Output of a DFT surrogate for real and hypothetical materials:

We ran ML-r²SCAN with HSE06's shift on amorphous Y2O3-B2O3-TiO2 (18.1 mol% B2O3 and 9.5 mol% TiO2, balance Y2O3) (remark: a learned potential made the glass; this method failed a lab check) and found that its estimated optical band gap E_g from the Tauc plot is 4.8 eV.
When amorphous Mo62Ge28Sc10 oxide is calculated with ML-r²SCAN with HSE06's shift (remark: a learned potential made the glass; this method failed a lab check), the estimated optical band gap E_g from the Tauc plot is 4.1 eV.
When amorphous La66Y23Hf11 oxide is calculated with ML-r²SCAN with HSE06's shift (remark: a learned potential made the glass; this method failed a lab check), the estimated optical band gap E_g from the Tauc plot is 5.1 eV.
When amorphous Si0.72Al0.28O0.91N0.63 is calculated with ML-r²SCAN with HSE06's shift (remark: a learned potential made the glass; this method failed a lab check), the estimated optical band gap E_g from the Tauc plot is 5.4 eV.